ZrScN2 (space group I4_1/amd, No. 141) by ML-DFT-r2SCAN => C44 162.3 GPa